Machine-learning estimates, not calculations

zinc-blende GaAs, Mn_int [0]
functional: ML-predicted r2SCAN
migration barrier: 0.42 eV